Machine-learning estimates, not calculations

compound  space group  case  functional  remark  result
monoclinic HfO2  P21/c  Li on Hf's site next to interstitial Li  ML-estimated HSE06  shallow levels aren't counted  E_C − ε(0/-2) 4.25 eV
diamond  -  nearest-neighbor pair of a C_i interstitial and oxygen in place of one carbon atom  ML-estimated HSE06  shallow levels aren't counted  ε(0/-1) − E_V 3.72 eV
wurtzite GaN  -  Y_Ga-Zn_Ga complex  ML-HSE06  shallow levels aren't counted  transition level above valence band (0/-1) 0.4 eV
α-Al2O3  -  single Al atom replacing O paired with C occupying one Al site at nearest-neighbour distance  surrogate HSE06  shallow levels aren't counted  0/-1 level, VBM-referenced 5.02 eV
monoclinic Ga2O3  -  Cl_O-I_O pair  ML-estimated HSE06  -  charge-neutral pair binding energy -0.2 eV
diamond cubic Si  Fd-3m  interstitial Fe atom with a single Fe interstitial as its nearest neighbour  ML-estimated HSE06  -  stabilization energy of the pair in Fe_i(+1) + Fe_i(+1) → Fe_i–Fe_i(+2) 0 eV
quartz-type GeO2  -  diffusing Mo interstitials in charge state +4  ML-predicted r2SCAN  -  activation energy for migration 1.32 eV
3C-SiC  -  substitutional Te on the C site and the O_C substitutional defect on neighbouring sites  ML-predicted HSE06  -  Fermi-level-dependent binding energy at the valence band's top -1.49 eV
ZrO2  -  vacancy-mediated Ca_Zr (V_Zr partner) [-6], monoclinic  ML-predicted r2SCAN  -  rate-limiting migration barrier 2.47 eV
α-quartz SiO2  -  F on O's site next to Zn on Si's site  surrogate HSE06  -  binding energy (positive if they attract) (F_O(+1) + Zn_Si(-2) → F_O–Zn_Si(-1)) 4 eV